Surrogate-model predictions

| Formula | Space group | Case | Theory | Result |
|---|---|---|---|---|
| wurtzite GaN | P63mc | substitutional Se on the N site directly beside interstitial Ga | ML-estimated HSE06 | complex binding energy for total charge 0 -0.15 eV |
| 4H-SiC | - | In_C-N_Si pair | surrogate HSE06 | binding energy (positive if they attract) (In_C(+1) + N_Si(+1) → In_C–N_Si(+2)) 1.77 eV |
| β-Ga2O3 | - | Li_Ga substitutional defect paired with the Ga monovacancy at nearest-neighbour distance | estimated HSE06 | binding energy of the pair in charge state -4 -0.81 eV |
| InGaZnO4 | P2/m | nearest-neighbour pair of a single K interstitial and interstitial Li, an ordered alloy | ML-HSE06 | neutral binding energy -0.2 eV |
| alpha-quartz SiO2 | - | Cu_i interstitial next to interstitial oxygen | estimated HSE06 | association energy for Cu_i(+1) + O_i(-2) → Cu_i–O_i(-1) 3.06 eV |
| cubic diamond (C) | - | substitutional P on the C sublattice beside substitutional Cr on the C sublattice | surrogate HSE06 | binding energy (attraction positive) for Cr_C(0) + P_C(+1) → Cr_C–P_C(+1) -0.69 eV |
| tetragonal SrTiO3 | - | Cd_Sr-Mg_Ti complex | ML-HSE06 | binding energy for all-neutral constituents 0.25 eV |
| diamond cubic Si | - | complex of one C atom in an interstitial position and substitutional Ba on the Si site at nearest-neighbour separation | surrogate HSE06 | binding energy (positive if they attract) (Fermi level at mid-gap) 1.73 eV |
| monoclinic HfO2 | - | Cu_i defect immediately neighbouring the O_i defect | ML-HSE06 | binding energy for Cu_i(-1) + O_i(-2) → Cu_i–O_i(-3) 0.13 eV |
| SiGe, ordered as zinc blende (the real alloy is random) | - | nearest-neighbour configuration of the Cu interstitial and W occupying one Ge site | ML-predicted HSE06 | binding energy (positive if they attract) (W_Ge(+1) + Cu_i(+1) → W_Ge–Cu_i(+2)) 0.08 eV |
| c-In2O3 | - | Sr atom occupying an In site next to interstitial F | ML-predicted HSE06 | binding energy (positive if they attract) (Fermi level at the conduction band's bottom) 0.11 eV |
| BN | F-43m | Cr interstitial next to an extra, interstitial H atom | ML-predicted HSE06 | binding energy (attraction positive) for Cr_i(0) + H_i(-1) → Cr_i–H_i(-1) 1.5 eV |
| θ-Al2O3 | - | one Cu atom in an interstitial position as a nearest neighbour of a vacancy on the O sublattice | ML-estimated HSE06 | pair binding energy (v_O(0) + Cu_i(-1) → v_O–Cu_i(-1)) 1.63 eV |
| wurtzite AlN | - | nearest-neighbour pair of Mn substituting for Al and interstitial Fe | ML-HSE06 | binding energy with pair and constituents neutral 2.45 eV |
| Hf0.5Zr0.5O2 in hafnia's polar orthorhombic form, with Hf and Zr in alternate (001) planes | - | C replacing a Hf atom beside Ag substituting for Zr | estimated HSE06 | binding energy (positive if they attract) (Ag_Zr(0) + C_Hf(+1) → Ag_Zr–C_Hf(+1)) 1.34 eV |
| 2H-MoS2 | - | Re_Mo substitutional defect and substitutional Zr on the Mo site side by side | surrogate HSE06 | complex binding energy for total charge -1 0.82 eV |
| diamond-cubic Ge | - | Ag on Ge's site next to interstitial Ni | ML-predicted HSE06 | neutral complex dissociation energy 0.79 eV |
| zinc-blende BAs | - | complex of molybdenum substituting for boron and substitutional tin on the boron sublattice | estimated HSE06 | binding energy for Mo_B(+1) + Sn_B(+1) → Mo_B–Sn_B(+2) -0.29 eV |
| MgO | Fm-3m | Te_O substitution next to an extra, interstitial Fe atom | estimated HSE06 | binding energy (attraction positive) for Te_O(0) + Fe_i(+2) → Te_O–Fe_i(+2) 0.62 eV |
| monoclinic ZrO2 | - | single Al atom replacing Zr paired with a single B atom replacing Zr at nearest-neighbour distance | estimated HSE06 | binding energy of the +2 complex 1.56 eV |
| zinc-blende ZnSe | - | La_Zn-W_Zn complex | estimated HSE06 | binding energy of the pair in charge state 0 0.48 eV |
| β-Si3N4 | P63/m | Ga_Si-P_Si pair | ML-predicted HSE06 | binding energy of the pair in charge state -2 -0.29 eV |
| bulk 2H-WSe2 | - | single S atom replacing Se directly beside substitutional Ti on the W site | ML-predicted HSE06 | reaction energy gain for S_Se(0) + Ti_W(0) → S_Se–Ti_W(0) 0.16 eV |
| wurtzite ZnO | - | oxygen vacancy beside arsenic at a zinc site | ML-predicted HSE06 | binding energy associated with As_Zn(+1) + v_O(0) → As_Zn–v_O(+1) 0.7 eV |
| zinc-blende InP | - | interstitial Cu next to interstitial In | surrogate HSE06 | fixed-charge binding energy for Cu_i(+1) + In_i(+3) → Cu_i–In_i(+4) -0.81 eV |
| zinc-blende GaAs | - | nearest-neighbor pair of an O_i interstitial and a Be_i interstitial | ML-predicted HSE06 | pair binding energy at total charge +2 0.4 eV |